ML-r2SCAN predicts that Fe–Co–B glass (76 at.% Fe, 13 at.% Co and 11 at.% B) (remark: a learned potential made the glass) has a mass density of 7.63 g/cc.

ML-r²SCAN+rVV10 predicts that amorphous Zn0.37In0.38Ga0.14Zr0.11Ox (remark: a learned potential made the glass) has a mass density of 6.06 g/cc.

ML-r²SCAN+rVV10 gives amorphous Ta0.45Bi0.38Ti0.17Ox (remark: a learned potential made the glass) a mass density of 7.71 g/cc.

ML-r²SCAN+rVV10 gives amorphous Al-Si-Ca-O-N (cation ratio Al:Si:Ca = 45:37:18, N/(N+O) = 0.06) (remark: a learned potential made the glass) a mass density of 2.78 g/cc.